ML estimates for materials that may not exist.

orthorhombic Zr15UCoSb3S18 (Pmm2, No. 25) by ML-r2SCAN => estimated band gap 0.00 eV
Ta14Nb7As4P2S6 (P-3m1) by ML-r2SCAN => estimated band gap 0.00 eV
In2SBr4 (I4/mmm) by ML-r2SCAN+rVV10 => estimated band gap 1.47 eV
orthorhombic Rh4GeY (Pnma, No. 62) by ML-r2SCAN => estimated band gap 0.00 eV